## a-As-Ge-S-Si (26 at.% Ge, 26 at.% S and 16 at.% Si, balance As)
ML-r²SCAN+rVV10 results
remark: a learned potential made the glass
formation energy relative to the pure elements: -0.1 eV per atom

## TaW₂Ag [P4/nmm]
ML-r²SCAN, quasi-harmonic to first order results
r²SCAN orientation-averaged coefficient of linear thermal expansion at room temperature: 7 ppm/K

## amorphous TaN₀.₄₅O₁.₈₂ on a single-layer MoSe₂ substrate
ML-r²SCAN with hybrid band edges results
remark: a learned potential made the glass; this method failed a lab check
conduction-band offset ΔE_c (Ta₁O₁.₈₂N₀.₄₅ minus MoSe₂): 0.4 eV

## Ti₇Co₁₆NbO₃₂ [C2]
ML-r²SCAN+U results
estimated band gap: 0.9 eV

## amorphous Ti61Ga33Ge6 oxide
ML-r²SCAN with HSE06's shift results
remark: a learned potential made the glass; this method failed a lab check
estimated E_Tauc: 4.2 eV

## Pnma Cr3C(001) on Fm-3m SrTe(100), fit 2
ML-r²SCAN+rVV10 results
remark: this method failed a lab check
work of separation per unit area: 1.6 J/m^2

## Ta₃NbFe₃RhO₁₂ [P1̄]
ML-r²SCAN+rVV10, quasi-harmonic to first order results
r²SCAN orientation-averaged coefficient of linear thermal expansion at room temperature: 5 ppm/K

## Mg₄Ta₂O₉ [P3̄c1], carbon interstitial
an ML model of the study of a defect (r²SCAN, against HSE06's band edges) results
remark: further charges may be stable
defect formation energy E_f (E_F at midgap, most favorable chemical potentials): 4.8 eV